Machine-learning estimates, not calculations

With estimated r2SCAN+rVV10, we obtain for cubic Cu<sub>3</sub>Au(110) covered by fcc Pd(110) a work of separation W<sub>sep</sub> of 4.46 J m-2. With estimated r2SCAN+rVV10, we obtain for R-3m KErS2(0001) on Fd-3m Si(100) a work of separation W<sub>sep</sub> of 0.36 J m-2. With estimated r2SCAN+rVV10, we obtain for Fm-3m TaC(100) on P-3m1 BaMg2P2(0001) (remark: this method failed a lab check: work of separation) a work of separation W<sub>sep</sub> of 0.96 J m-2. With estimated r2SCAN+rVV10, we obtain for bcc W(110) covered by δ-Ni<sub>2</sub>Si(101) a work of separation W<sub>sep</sub> of 5.02 J m-2. Calculations on rhombohedral NaYS<sub>2</sub>(10-14) covered by WC-type MoP(0001) with estimated r2SCAN+rVV10 (remark: this method failed a lab check: work of separation) yield a work of separation W<sub>sep</sub> of 1.71 J m-2. With estimated r2SCAN+rVV10, we obtain for monoclinic As<sub>2</sub>Te<sub>3</sub>(100) covered by Cu3Au-type PaIr<sub>3</sub>(100) (remark: this method failed a lab check: work of separation) a work of separation W<sub>sep</sub> of 3.16 J m-2. With estimated r2SCAN+rVV10, we obtain for orthorhombic ScGe(010) covered by tetragonal Ta<sub>2</sub>Si(101) a work of separation W<sub>sep</sub> of 2.93 J m-2. With estimated r2SCAN+rVV10, we obtain for tetragonal AlGaAs<sub>2</sub>(100) [zincblende (110)] covered by hexagonal Ti<sub>2</sub>AlC(0001) (remark: this method failed a lab check: work of separation) a work of separation W<sub>sep</sub> of 3.03 J m-2. Calculations on hexagonal ZrB<sub>2</sub>(10-11) covered by hexagonal La(0001) with estimated r2SCAN+rVV10 yield a work of separation W<sub>sep</sub> of 2.81 J m-2. With estimated r2SCAN+rVV10, we obtain for perovskite NdRhO<sub>3</sub>(001) covered by perovskite CaSnO<sub>3</sub>(001) a work of separation W<sub>sep</sub> of 3.1 J m-2. With estimated r2SCAN+rVV10, we obtain for tetragonal CdZnTe<sub>2</sub>(100) [zincblende (110)] covered by hexagonal TaB<sub>2</sub>(10-12) (remark: this method failed a lab check: work of separation) a work of separation W<sub>sep</sub> of 1.89 J m-2. With estimated r2SCAN+rVV10, we obtain for rhombohedral KNdTe<sub>2</sub>(10-14) covered by L21 Co<sub>2</sub>MnAl(110) (remark: this method failed a lab check: work of separation) a work of separation W<sub>sep</sub> of 1.17 J m-2. Calculations on rhombohedral CuGaO<sub>2</sub>(01-12) covered by SiO<sub>2</sub>(110) (I-42d) with estimated r2SCAN+rVV10 yield a work of separation W<sub>sep</sub> of 1.21 J m-2. Calculations on cubic ZnSe(110) covered by fcc Au(111) with estimated r2SCAN+rVV10 (remark: this method failed a lab check: work of separation) yield a work of separation W<sub>sep</sub> of 0.72 J m-2. With estimated r2SCAN+rVV10, we obtain for tetragonal TaO<sub>2</sub>(101) covered by tetragonal Mo<sub>2</sub>B(101) a work of separation W<sub>sep</sub> of 3.31 J m-2. Calculations on hexagonal MoSe<sub>2</sub>(0001) covered by trigonal Te(10-10) with estimated r2SCAN+rVV10 yield a work of separation W<sub>sep</sub> of 0.29 J m-2. With estimated r2SCAN+rVV10, we obtain for rhombohedral Sr<sub>2</sub>NBr(0001) covered by cubic AgBr(100) a work of separation W<sub>sep</sub> of 0.58 J m-2. With estimated r2SCAN+rVV10, we obtain for cubic SnTe(100) covered by rock-salt NdTe(100) (remark: this method failed a lab check: work of separation) a work of separation W<sub>sep</sub> of 0.99 J m-2. Calculations on trirutile ZnSb<sub>2</sub>O<sub>6</sub>(100) covered by orthorhombic NbB(111) with estimated r2SCAN+rVV10 (remark: this method failed a lab check: work of separation) yield a work of separation W<sub>sep</sub> of 3.58 J m-2. With estimated r2SCAN+rVV10, we obtain for the Nb<sub>2</sub>C(01−11) (anti-CdI2 type)–Be(0001) interface (remark: this method has passed no lab check, and failed one on pairs that react) a work of separation W<sub>sep</sub> of 3.62 J m-2. Calculations on cubic C(110) covered by cubic HfO<sub>2</sub>(110) with estimated r2SCAN+rVV10 yield a work of separation W<sub>sep</sub> of 1.59 J m-2. With estimated r2SCAN+rVV10, we obtain for trigonal MgBr<sub>2</sub>(0001) covered by hexagonal Zn(0001) (remark: this method failed a lab check: work of separation) a work of separation W<sub>sep</sub> of 0.27 J m-2. With estimated r2SCAN+rVV10, we obtain for cubic ZnS(110) covered by tetragonal LaCuOSe(101) a work of separation W<sub>sep</sub> of 0.48 J m-2. Calculations on R-3 CaSnO3(0001) on P-4m2 Ga2AsP(100) [zincblende (110)] with estimated r2SCAN+rVV10 yield a work of separation W<sub>sep</sub> of 0.41 J m-2.